Wherever a method is named below, the value is a machine-learned estimate of what it would give, not a calculation or measurement. Some random noise has been added.

The ML-predicted HSE06 complex binding energy (sum of the two neutral formation energies minus that of the neutral pair) for Sn substituting for In and the Li-on-Zn substitution in adjacent positions in the InGaZnO4 lattice is 2.9 eV.
Here the pair binding energy (energy of the isolated neutral defects minus that of the neutral pair) for anatase TiO2 containing one C atom in place of a host Ti atom and a vacancy on the O sublattice as nearest neighbours is given by ML-predicted HSE06 as 0.96 eV.
The ML-predicted HSE06 prediction for the binding energy (drop in energy from two distant neutral defects to one neutral pair) of the Fe interstitial as a nearest neighbour of C on the O sublattice in orthorhombic Si2N2O is about 5.08 eV.
According to ML-predicted HSE06, the association energy (energy released on pairing, with all species neutral) for one Zr atom in place of a host Mo atom and the Y-on-Mo substitution side by side in monolayer MoS2 equals 0.85 eV.
Based on ML-predicted HSE06, the binding energy (cost of moving the two defects far apart, all species neutral) for a defect pair in SiO2 (P3221) with Sr substituting for Si next to Sb substituting for O is estimated at about 6.8 eV.
For a defect pair in monolayer WSe2 with an adsorbed S atom next to P substituting for Se (remark: all defects neutral), ML-predicted HSE06 gives the pairwise binding energy as 1.9 eV.
The ML-predicted HSE06 data give the pair binding energy (neutral charge states, negative if unbound) for the 1NN complex of the Li interstitial with a single C atom replacing B in zinc-blende BAs as about 1.02 eV.
The value we adopt for the ML-predicted HSE06 defect binding energy (pair and separate parts all uncharged, positive means bound) of β-Si3N4 with As substituting for N sitting right next to a single H atom replacing N is 1.3 eV.
Question: For an interstitial Pd atom with substitutional Hf on the Zr site as its nearest neighbour in ZrSiO4, what is the neutral-pair binding energy in ML-predicted HSE06? Answer: 0.8 eV.
Property: pair binding energy (energy of the isolated neutral defects minus that of the neutral pair); system: Cl substituting for N with interstitial Mn as its nearest neighbour in wurtzite GaN; ML-predicted HSE06 value: 0.88 eV.
In the case of the Cr interstitial as a nearest neighbour of substitutional Br on the O site in quartz-type GeO2 (remark: all defects neutral), the binding energy from ML-predicted HSE06 is -0.6 eV.
We report the ML-predicted HSE06 defect binding energy (pair and separate parts all uncharged, positive means bound) for Li substituting for Ge and substitutional Nb on the Ge site in adjacent positions in the GeO2 (P3121) lattice as 4.4 eV.
